formula & space group & theory & formation energy [eV/atom] \\
\hline
orthorhombic Au2RhHf3 & #65 & ML-DFT (r2SCAN) & -0.59 \\
Ti3Al2Si4 & Amm2 & ML-DFT (r2SCAN) & -0.52 \\
monoclinic Bi4DyAcAt2O8 & #6 & ML-DFT (r2SCAN) & -1.93 \\
orthorhombic BiIn3Mg3 & #65 & ML-r2SCAN+rVV10 & -0.06 \\
tetragonal Bi3PbSc4 & #140 & ML-r2SCAN+rVV10 & -0.71 \\
monoclinic TiGe2Te2S4 & #4 & ML-r2SCAN+rVV10 & -0.59 \\
trigonal In4Ti2Y3N9 & #147 & ML-DFT (PBEsol) & -0.94 \\
CaY6TiOP7 & P4/mmm & ML-r2SCAN+rVV10 & -1.90 \\
tetragonal AlTiMg24Ca6 & #99 & ML-DFT (r2SCAN) & -0.01 \\
orthorhombic TiGaSbO6 & #43 & ML-r2SCAN+rVV10 & -2.34 \\
KYO2 & I-42d & ML-DFT (r2SCAN) & -2.83 \\
tetragonal Al3Ir4Li & #139 & ML-DFT (r2SCAN) & -0.85 \\
monoclinic NbFrBr6 & #15 & ML-r2SCAN+rVV10 & -1.31 \\
YMn2ScO6 & P31m & ML-r2SCANh & -3.00 \\
tetragonal Nb3SeBr3Cl4 & #83 & ML-rev-vdW-DF2 & -1.22 \\
V2Ru2Ge & R-3m & ML-DFT (r2SCAN) & -0.37 \\